Estimated by a model fitted to DFT

* Im-3m Mo(100) on I4/mcm Mo5Ge3(100): ML-estimated r2SCAN+rVV10 work of separation 3.7 J/m^2
* Fm-3m Yb(111) on F-43m InSb(110): ML-estimated r2SCAN+rVV10 (remark: this method failed a lab check: work of separation) work of separation 1.6 J/m^2
* Pm-3m TlCl(100) covered by P2/c GdTaO4(001): ML-estimated r2SCAN+rVV10 work of separation 0.3 J/m^2
* Fm-3m BaS(100) covered by Fm-3m KF(100): ML-estimated r2SCAN+rVV10 work of separation 0.4 J/m^2
* Sr(001) on N-ended TaN(11−21) (ε-TaN structure): ML-estimated r2SCAN+rVV10 (remark: this method has passed no lab check, and failed one on pairs that react) work of separation 2.2 J/m^2
* Pnma HfSi(001) covered by P42/nmc Nb4O5(100): ML-estimated r2SCAN+rVV10 work of separation 2.9 J/m^2
* F-43m InSb(111)A covered by I4/mmm WSi2(110): ML-estimated r2SCAN+rVV10 (remark: this method failed a lab check: work of separation) work of separation 1.7 J/m^2
* P63/mmc Mg(0001) on Pm-3m VIr3(111): ML-estimated r2SCAN+rVV10 work of separation 3.3 J/m^2
* P63/mmc Pt2Si3(0001) covered by P4/mbm YB4(110): ML-estimated r2SCAN+rVV10 work of separation 3.3 J/m^2
* Fm-3m PaN(111) on Fm-3m ThSe(100): ML-estimated r2SCAN+rVV10 work of separation 1.9 J/m^2
* Pbcn Rh2S3(010) covered by Pm-3m FeNi3(110): ML-estimated r2SCAN+rVV10 (remark: this method failed a lab check: work of separation) work of separation 2.9 J/m^2
* Fm-3m Cs2SnCl6(100) covered by P4/mbm YB4(001): ML-estimated r2SCAN+rVV10 (remark: this method failed a lab check: work of separation) work of separation 0.7 J/m^2
* Pm-3m FeCo(110) on Pm-3n V3Sn(100): ML-estimated r2SCAN+rVV10 work of separation 4 J/m^2
* Cmcm BaPd(010) on P6/mmm NbB2(10-11): ML-estimated r2SCAN+rVV10 work of separation 1.4 J/m^2
* Pm-3m HfIr3(100) covered by P6/mmm TiB2(0001): ML-estimated r2SCAN+rVV10 work of separation 6.8 J/m^2
* I4/mcm Hf2Si(001) on P21/c Ba3P14(010): ML-estimated r2SCAN+rVV10 (remark: this method failed a lab check: work of separation) work of separation 2.9 J/m^2